To the reader: each result here is what a machine-learned model estimates the named functional would give, not a calculation or measurement. Some random noise has been added.

Estimated r2SCAN predicts the energy of segregation (dopant at the optimal interface site minus dopant in the semiconductor) for interstitial Hf sitting between the Zr5Ge3 film and the Si(110) surface (remark: an idealized interface) to be -1.97 eV.
The table lists the estimated r2SCAN interfacial segregation energy for substitutional N on the Si site at the interface between Ga (α-gallium) and Si(110) (remark: an idealized interface) as about -2.01 eV.
We report the estimated r2SCAN segregation energy (minimum dopant energy over interface sites minus its energy within the semiconductor) for one Ga atom in place of a host Si atom at the plane of contact between amorphous Dy0.9Si0.1O1.55 and SiGe(001) (remark: an idealized interface; a learned potential made the glass) as -0.1 eV.
Next is a single Au interstitial in the interfacial region of VSi2 (CrSi2 type)/Ge(001) (remark: an idealized interface), where estimated r2SCAN puts the solute segregation energy (energy with the dopant at its preferred interface site less that with it in the semiconductor) at -3.16 eV.
Method: estimated r2SCAN; property: best-site segregation energy; structure: a single Cr interstitial at the junction of IrSn and Si(001) (remark: an idealized interface); value: -1.34 eV.
Evaluating the best-site segregation energy for the C-on-Ge substitution placed at the Li-on-Ge(110) interface (remark: an idealized interface) with estimated r2SCAN gives -1.21 eV.
The estimated r2SCAN dopant segregation energy (best interface site relative to the semiconductor interior, negative if the interface is preferred) for substitutional Se on the Si site placed at the EuSi2 (ThSi2 type)-on-Si(001) interface (remark: an idealized interface) is about -4.3 eV.
[estimated r2SCAN] The segregation energy (negative when the best interface site is more stable than a site inside the semiconductor) for TiC on Si(111) with the Zn interstitial at the interface (remark: an idealized interface) is about -1.79 eV.
The estimated r2SCAN value of the best-site segregation energy (interface minus semiconductor interior) for the Na_i defect located at the Si(001)/Mg boundary (remark: an idealized interface) is -0.5 eV.
The entry for Sb at a site normally held by Si at the interface between CuAl and Si(001) (remark: an idealized interface) records the estimated r2SCAN segregation energy (dopant energy at the best interface site minus that inside the semiconductor) as -1.0 eV.
For substitutional Al at the interface that Si(001) forms with Ni (fcc) (remark: an idealized interface), we find the estimated r2SCAN interfacial segregation energy (energy at the preferred interface site, taking the semiconductor interior as zero) to be -1.6 eV.
Q: What is the estimated r2SCAN segregation energy (dopant energy at the best interface site minus that inside the semiconductor) for Al at an interstitial site in the interfacial region of Cu (fcc)/Si(110) (remark: an idealized interface)? A: -2.2 eV.
The estimated r2SCAN result for the dopant segregation energy (best interface site relative to the semiconductor interior, negative if the interface is preferred) of the amorphous Ho2Si2O7/Si(001) interface with substitutional S (remark: an idealized interface; a learned potential made the glass) is -1.9 eV.
